# Learned estimates of DFT results for possibly hypothetical materials

With ML-DFT-r2SCAN, we obtain for cubic PbPtSe [P2$_1$3, cubic] a phonon-limited resistivity at 300 K of 48 μΩ cm.

Calculations on monoclinic CrGa$_4$Ni$_3$ [Pm, monoclinic] with ML-DFT-r2SCAN yield a phonon-limited resistivity at 300 K of 33.2 μΩ cm.

With ML-DFT-r2SCAN, we obtain for DyHgSn [P63/mmc] a phonon-limited resistivity at 300 K of 60 μΩ cm.

Calculations on cubic Hf$_3$N$_4$Sc [Pm$\bar{3}$m, cubic] with ML-DFT-r2SCAN yield a phonon-limited resistivity at 300 K of 12.2 μΩ cm.

Calculations on rhombohedral RuZn$_3$ [R32, rhombohedral] with ML-DFT-PBEsol yield a phonon-limited resistivity at 300 K of 34.0 μΩ cm.

Calculations on orthorhombic Ca$_2$Cu$_2$Rh [Immm, orthorhombic] with ML-DFT-PBEsol yield a phonon-limited resistivity at 300 K of 10.4 μΩ cm.

With ML-DFT-r2SCAN, we obtain for orthorhombic CdCo$_5$Ga$_4$ [Immm, orthorhombic] a phonon-limited resistivity at 300 K of 11.3 μΩ cm.

Calculations on rhombohedral S$_3$Sc$_2$Ti$_4$Zr$_3$ [R$\bar{3}$m, rhombohedral] with ML-DFT-r2SCAN yield a phonon-limited resistivity at 300 K of 110 μΩ cm.

Calculations on tetragonal InPt$_2$Sr$_2$ [P4/mbm, tetragonal] with ML-PBEsol + SOC yield a phonon-limited resistivity at 300 K of 41.0 μΩ cm.

Calculations on BaTm3Si9Ni2Pt3 [P-3m1] with ML-DFT-r2SCAN yield a phonon-limited resistivity at 300 K of 26.7 μΩ cm.

Calculations on GaAg3 [Pm-3m] with ML-PBEsol + SOC yield a phonon-limited resistivity at 300 K of 6.7 μΩ cm.

With ML-DFT-r2SCAN, we obtain for hexagonal IrSnSr [P$\bar{6}$2m, hexagonal] a phonon-limited resistivity at 300 K of 63 μΩ cm.

With ML-DFT-r2SCAN, we obtain for hexagonal BCoTi [P$\bar{6}$2m, hexagonal] a phonon-limited resistivity at 300 K of 34.5 μΩ cm.

With ML-DFT-r2SCAN, we obtain for hexagonal FN$_2$Rh$_2$ [P6/m, hexagonal] a phonon-limited resistivity at 300 K of 53 μΩ cm.

With ML-DFT-PBEsol, we obtain for hexagonal AlB$_8$Fe$_3$ [P6$_3$/mmc, hexagonal] a phonon-limited resistivity at 300 K of 41.9 μΩ cm.

Calculations on Y7AlFe14B7N9 [P4/mbm] with ML-DFT-PBEsol yield a phonon-limited resistivity at 300 K of 86 μΩ cm.